Rough figures, taken from calculations and perturbed at random.

For a system consisting of diffusion of the S_As-Va_As complex in ordered In0.5Ga0.5As (P-4m2, ordered zinc-blende, q = +2) (remark: The search reached its limit of time before it had tried every likely hop, so a lower path is likelier than usual; The guest and the vacancy have formal charges of one sign, so they may repel, and be kept together only by the definition), the approximate r2SCAN meta-GGA upper bound on the migration barrier (within the (0 0 1) plane) is 2.23 eV.
Property: upper bound on the migration barrier (in all three dimensions); system: diffusion of the Sb_Si-Va_Si complex in silicon carbide (P63mc, 4H, q = -2, unpaired electrons: 1); approximate r2SCAN meta-GGA value: 3.84 eV.
The approximate r2SCAN meta-GGA data give the upper bound on the migration barrier (in all three dimensions) for Ag migration by the interstitial mechanism in SiC (P63mc, 4H, charge +1) as 1.57 eV.
Going by approximate r2SCAN meta-GGA, the upper bound on the migration barrier (in all three dimensions) for diffusion of the Y_Ga-Va_Ga complex in gallium nitride (P63mc, wurtzite, q = -3) should be about 1.9 eV.
The approximate r2SCAN meta-GGA upper bound on the migration barrier (in all three dimensions) for Zr hopping between interstitial positions in gallium nitride (P63mc, wurtzite, q = +4) (remark: In r2SCAN a form with the displaced host atom further from the guest, or the host further rearranged, lies up to 0.2 eV below the lowest compact form) is 1.85 eV.
